Approximate values: calculated results with some random noise added.

System: an In₀.₀₆₂₅Al₀.₉₃₇₅As₀.₄₃₇₅Sb₀.₅₆₂₅/In₀.₁₈₇₅Ga₀.₈₁₂₅As₀.₇₅Sb₀.₂₅ heterostructure grown on InP(001); functional: approximate HSE06 + SOC; conduction band discontinuity ΔE_c (positive if higher in In₀.₁₈₇₅Ga₀.₈₁₂₅As₀.₇₅Sb₀.₂₅): -0.6 eV.
For NiSi2 on Si(001), with segregated S (remark: this method failed its lab check), the approximate r²SCAN with HSE06 band edges n-type SBH is about -0.20 eV.
Note on the largely disordered CrTl–a-Al₂O₃ interface, with 7 interfacial O atoms per nm² (remark: a learned potential made the glass): work of adhesion W_ad for rigid separation with approximate r²SCAN is about 2.06 J/m2.
Note on F on O's site next to Sn on Ga's site in beta-Ga2O3 (C2/m): E_bind (F_O⁺ + Sn_Ga⁺ -> (F_O-Sn_Ga)²⁺, positive = bound) with approximate HSE is about -0.92 eV.
Entry for substitutional Be on Ge or Si sites at the Si₀.₅Ge₀.₅/Si(110) interface (areal density 1.19 × 10¹⁴ cm⁻²) (remark: the alloy is an ordered stand-in): approximate HSE dopant energy difference (Si₀.₅Ge₀.₅ interior minus Si interior) = -0.8 eV.
Modelling NbCrN on AlGaAs2(001) (remark: this method failed its lab check) with approximate r²SCAN with HSE06 band edges, one finds that the n-type SBH is about 0.86 eV.
Checked the approximate HSE E_bind (Fermi energy at the conduction band edge, positive = bound) for the complex formed by Cl incorporated on the C sublattice and the N interstitial (Cl_C–Nᵢ) in 4H-SiC (P6₃mc, no. 186) (remark: N_i can rearrange into a lower defect) and got about 2.3 eV.
The approximate dielectric-dependent hybrid + SOC number for the conduction band discontinuity ΔE_c (positive if higher in β-In₀.₂₅Ga₁.₇₅O₃) of β-Ga2O3/β-In0.25Ga1.75O3 on β-Ga2O3(001) is about 0.24 eV.
The approximate r²SCAN+rVV10 with HSE06 band edges value of the valence band discontinuity ΔE_v (positive if higher in MoTe₂) for HfSeS on MoTe2 (remark: this method failed a lab check: barrier for holes) is about 1.4 eV.
According to approximate r²SCAN+rVV10 with HSE06 band edges, the conduction band discontinuity ΔE_c (positive if higher in In₂Se₃-tet) for the In2Se3-tet/MgPSe₃ vdW heterojunction equals -0.56 eV.
In the case of W diffusing interstitially in InGaZnO₄ (P2/m, no. 10, ordered crystalline, charge state +6) (remark: In r2SCAN a form with the displaced host atom further from the guest, or the host further rearranged, lies up to 2.0 eV below the lowest compact form), the migration energy along [0 1 0] from approximate HSE is 1.89 eV.
Note on the HfSe₃/BiITe vdW heterojunction: conduction band discontinuity ΔE_c (positive if higher in HfSe₃) with approximate r²SCAN+rVV10 with HSE06 band edges is 0.04 eV.
Note on the interface of In0.5Ga0.5As on InP(001): valence band discontinuity ΔE_v (positive if higher in In₀.₅Ga₀.₅As) with approximate HSE is about 0.30 eV.
With approximate r²SCAN with HSE06 band edges, the p-type SBH for the YPb₃/SiGe(001) metal-semiconductor junction (remark: this method failed its lab check) is 0.8 eV.
Modelling the complex formed by F incorporated on the O sublattice and Zr incorporated on the Al sublattice (F_O–Zr_Al) in sapphire (Al₂O₃) with approximate r²SCAN, one finds that the E_bind (F_O⁻ + Zr_Al⁰ -> (F_O-Zr_Al)⁻, positive = bound) is about 2.53 eV.
